Predictions of a model fitted to DFT for known or invented materials:

When the (110) InPS4 surface [I-4, no. 82] is calculated with an ML model of the study of adsorption in HSE06 (starting from r2SCAN's structures), the adsorption energy of CO by HSE06 is -0.26 eV.

When the (010) surface of Ta2Rh3 [P21/m] is calculated with ML-RPBE, the adsorption energy of H by RPBE is -0.59 eV.

When the (100) Co24Al5 surface [I-43m, no. 217] is calculated with an ML model of the study of adsorption in HSE06 (starting from r2SCAN's structures), the adsorption energy of OH by HSE06 is -0.87 eV.

When the (311) FeNiB surface [Fmmm, no. 69] is calculated with ML-RPBE, the adsorption energy of C by RPBE is 1.97 eV.

We ran ML-RPBE on the (20-1) surface of Li3MnAsO6 [C2] and found that its adsorption energy of H by RPBE is -0.97 eV.

When the (110) K3CuGe4 surface [Pmmn, no. 59] is calculated with ML-r²SCAN, the adsorption energy of H by r2SCAN is 0.68 eV.

When the (0001) F2FeN3 surface [P63/mmc, no. 194] is calculated with ML-RPBE, the adsorption energy of N by RPBE is 2.70 eV.

When the (001) Y3CoGe7 surface [Amm2, no. 38] is calculated with ML-RPBE, the adsorption energy of H by RPBE is -0.23 eV.

We ran an ML model of the study of adsorption in HSE06+D4 (starting from r2SCAN's structures) on the (0001) Ba2Pt7Zn12 surface [P-6, no. 174] and found that its adsorption energy of N by HSE06+D4 is 0.66 eV.

We ran an ML model of the study of adsorption in HSE06 (starting from r2SCAN's structures) on the (010) AlIrNb2O8 surface [Cmm2, no. 35] and found that its adsorption energy of CO by HSE06 is -1.19 eV.

We ran ML-RPBE on the (001) Zr5Cu8B6Bi7 surface [I4/mmm, no. 139] and found that its adsorption energy of S by RPBE is 0.61 eV.

We ran an ML model of the study of adsorption in HSE06 (starting from r2SCAN's structures) on the (0001) Bi2InTe4 surface [R-3m, no. 166] and found that its adsorption energy of N by HSE06 is 2.42 eV.

When the (10-1) HfNpO3 surface [C2/m, no. 12] is calculated with ML-BEEF-vdW, on RPBE's structures, the adsorption energy of N by BEEF-vdW is -0.86 eV.

When the (112) PrIr2Si2 surface [Pnma, no. 62] is calculated with ML-RPBE, the adsorption energy of H by RPBE is -0.61 eV.

When the (112) LiBa3 surface [I4/mmm, no. 139] is calculated with an ML model of the study of adsorption in HSE06+D4 (starting from r2SCAN's structures), the adsorption energy of S by HSE06+D4 is -3.16 eV.

When the (001) CaMg6Ge2 surface [C2/m, no. 12] is calculated with an ML model of the study of adsorption in HSE06 (starting from r2SCAN's structures), the adsorption energy of S by HSE06 is -2.04 eV.